ScCu<sub>6</sub>Ge<sub>2</sub> [P4/mmm] by ML-r2SCAN → energy of formation -0.2 eV per atom